Q: What does ML-HSE06 + spin-orbit coupling give for the Si0.375Ge0.53125Sn0.09375/In0.5625Al0.3125Ga0.125P interface, (001) orientation, at the in-plane lattice constant of In0.375Ga0.625As (remark: this method failed a lab check)?
A: The electron barrier from the first layer into the second is 0.42 eV.

Task: estimate the ML-HSE06 + spin-orbit coupling result for the GaPSb (Sb fraction 0.75)/In0.375Al0.375Ga0.25P interface, (001) orientation, at the in-plane lattice constant of InAs (remark: this method failed a lab check).
Answer: electron barrier from the first layer into the second -0.06 eV

Task: estimate the ML-HSE06 + spin-orbit coupling result for the AlAsSb (Sb fraction 0.5625)/InGaSb (In fraction 0.0625) interface, (001) orientation, at the in-plane lattice constant of InP (remark: this method failed a lab check).
Answer: electron barrier from the first layer into the second -0.03 eV

Q: What does ML-HSE06 + spin-orbit coupling give for the Al0.125Ga0.875As0.5625P0.4375/HgMgS (Hg fraction 0.3125) interface, (001) orientation, at the in-plane lattice constant of GaAs (remark: this method failed a lab check)?
A: The electron barrier from the first layer into the second is -0.66 eV.

Task: estimate the ML-HSE06 + spin-orbit coupling result for Zn0.0625Cd0.9375Te/MgTe on Zn0.5Cd0.5Te(001) (remark: this method failed a lab check).
Answer: electron barrier from the first layer into the second 0.99 eV

Task: estimate the ML-HSE06 + spin-orbit coupling result for In0.5625Al0.4375As/In0.8125Al0.1875As on InP(001) (remark: this method failed a lab check).
Answer: electron barrier from the first layer into the second -0.34 eV

Q: What does ML-HSE06 + spin-orbit coupling give for the AlGaSb (Al fraction 0.125)/GaAs0.4375P0.1875Sb0.375 interface, (001) orientation, at the in-plane lattice constant of GaAs (remark: this method failed a lab check)?
A: The electron barrier from the first layer into the second is 0.07 eV.

Q: What does ML-HSE06 + spin-orbit coupling give for InAs0.0625Sb0.9375/Cd0.875Mg0.125S0.1875Te0.8125 on GaSb(001) (remark: this method failed a lab check)?
A: The electron barrier from the first layer into the second is 0.23 eV.